Estimates, from a fitted model

Each compound, then its ML-estimated rigidity modulus [GPa]
Y₂AlC: 51
Ba₀.₉₂Ni₄Sb₁₀Sn₂: 42.1
BaZn(SiO₃)₂: 41.5
Y₂Ga₂NiSe₇: 24.5
YB2Si2: 83
CoAs₂F₁₂: 10.7
BaAs₃ [C2/m, monoclinic]: 21.3
La₀.₉Nd₀.₁B₆: 122
Cd2Ge: 25.9
Nb3.8Ge0.2: 40.5
Mn₂.₄₃Fe₀.₄₇Ca₀.₁₂Al₁.₉₈Si₂.₉₄Ge₀.₀₆O₁₂: 97
LiAsBr₂O₈: 18.3
Li₀.₇₅Au₀.₂₅Bi: 13.7
Ga4C3: 91
Cr₄Si₈Se: 117
ZrEu₃Mn₆O₁₇: 85